Estimates, from a fitted model

ML-estimated elastic stiffness constant C44 [GPa]:
Sr3N is 1.38
Pb2Br2O (R-3m) is 10.1
K0.92Rb0.08B5.67 is 75
Mn2Sn2 is 42.6
Ge0.82Au0.18 is 17.0
TeF6 is 5.7
Ta0.93W0.07 is 83
Ti0.95Zr0.05N0.91 is 175
Zn0.2Ga0.8 is 32.2
Mo3Ga6.8Te0.2 is 80
CsGeF3 is 6.5
CaCF6 is 11.8
Cd0.7Ca0.3F2 is 26.5
Hf3B2 is 130
PbSe0.8Te0.2 is 16.8
LuNi2OsSi2 is 96
BaAgClF2 is 14.0
K0.04Rb0.96BrO3 is 12.0
SiTe4Zn2 is 29.1
MnClF is 17.0
AgBaF3 is 13.2
Mn0.8Co0.2C0.91 is 113
Mo3Sb6.3Te0.7 is 69
Ti(WO4)2 is 28.7